Surrogate-model predictions

P63/mmc Ti3Al(10-10) on P-6m2 LiPd(10-11) was studied in ML-r²SCAN+rVV10, where its work of separation equals 3.25 J/m². IrGe4(0001) on beryllium(0001) was studied in ML-r²SCAN+rVV10, where its work of separation equals 2.54 J/m². Within ML-r²SCAN+rVV10, t-ZrO2(001) on magnesium germanium arsenide (001) is found to have a work of separation of 0.91 J/m². tantalum nitride (10-10) (P-62m) on AuSn4(001) was studied in ML-r²SCAN+rVV10, where its work of separation equals 2.3 J/m². a sodium(110)/calcium titanate (001) (orthorhombic perovskite structure) stack was studied in ML-r²SCAN+rVV10 (remark: this method failed a lab check: a work of adhesion's change between two substrates), where its work of separation equals 0.69 J/m². Pm-3m VRh3(100) on Fm-3m ThP(100) was studied in ML-r²SCAN+rVV10, where its work of separation equals 3.27 J/m². barium magnesium niobate (11-20) on indium phosphide (110) was studied in ML-r²SCAN+rVV10, where its work of separation equals 0.89 J/m². Within ML-r²SCAN+rVV10, osmium(0001) on beryllium telluride (111)B (remark: this method failed a lab check: work of separation) is found to have a work of separation of 1.69 J/m². Within ML-r²SCAN+rVV10, vanadium(110) on indium antimonide (110) (remark: this method failed a lab check: work of separation) is found to have a work of separation of 2.19 J/m². ruthenium diboride (110) on bismuth metasilicate (110) was studied in ML-r²SCAN+rVV10 (remark: this method failed a lab check: work of separation), where its work of separation equals 1.81 J/m². an AgMg(110)/barium fluoride (110) (fluorite structure) stack was studied in ML-r²SCAN+rVV10 (remark: this method failed a lab check: a work of adhesion's change between two substrates), where its work of separation equals 0.7 J/m². nickel subsulfide (10-11) on Ba3P2O8(0001) was studied in ML-r²SCAN+rVV10 (remark: this method failed a lab check: work of separation), where its work of separation equals 0.37 J/m². silver subfluoride (01-11) on silver zinc tin sulfide (001) was studied in ML-r²SCAN+rVV10 (remark: this method failed a lab check: work of separation), where its work of separation equals 0.75 J/m². Within ML-r²SCAN+rVV10, Mo3Te4(01-12) on Ti9Se2(010) is found to have a work of separation of 1.17 J/m². PdCu3(100) on strontium titanate (100) was studied in ML-r²SCAN+rVV10 (remark: this method failed a lab check: work of separation), where its work of separation equals 1.49 J/m². Within ML-r²SCAN+rVV10, I4/mmm TaNi2(110) on Fm-3m BaS(100) (remark: this method failed a lab check: work of separation) is found to have a work of separation of 1.09 J/m². P63/mmc Ru(0001) on Cmcm InI(001) was studied in ML-r²SCAN+rVV10 (remark: this method failed a lab check: work of separation), where its work of separation equals 1.3 J/m². Within ML-r²SCAN+rVV10, a sodium(110)/molybdenum monocarbide (10−11) (tungsten carbide structure) stack (remark: this method has passed no lab check, and failed one on pairs that react) is found to have a work of separation of 1.32 J/m². Within ML-r²SCAN+rVV10, titanium aluminide (001) on AlInP2(001) [zincblende (100)] (remark: this method failed a lab check: work of separation) is found to have a work of separation of 3.14 J/m². Cmcm ZrTe5(010) on I4/mcm Hf2Si(101) was studied in ML-r²SCAN+rVV10, where its work of separation equals 1.38 J/m². Within ML-r²SCAN+rVV10, rhodium(100) on cadmium metaarsenate (10-12) (remark: this method failed a lab check: work of separation) is found to have a work of separation of 1.8 J/m². Ce(111) on TiSi2(010) (C49 structure) was studied in ML-r²SCAN+rVV10 (remark: this method has passed no lab check, and failed one on pairs that react), where its work of separation equals 2.75 J/m². Within ML-r²SCAN+rVV10, Pnna GeAsSe(001) on Fm-3m CsH(100) is found to have a work of separation of 0.3 J/m². chromium(110) on bismuth silicon oxide (110) was studied in ML-r²SCAN+rVV10 (remark: this method failed a lab check: work of separation), where its work of separation equals 3 J/m².